Approximate values from a learned model for possibly hypothetical materials (not simulated directly):

ML-hybrid DFT (HSE06) run on S20H12Cl2N2 (P-1) finished: estimated band-gap energy = 3.38 eV
ML-r2SCAN with HSE06 band edges run on Ra2SrTeO6 (R-3), oxygen interstitial (remark: further charges may be stable) finished: (0/+1) charge transition level above the VBM = 0.95 eV
ML-r2SCAN+U run on Sr2W3O10 (C2/m) finished: estimated band-gap energy = 0.97 eV
ML-r2SCAN with HSE06's shift run on melt-quenched amorphous Ti17.5Ta9.5Zr4.8O68.3 (remark: a learned potential made the glass; this method failed a lab check) finished: estimated Tauc optical gap = 4.20 eV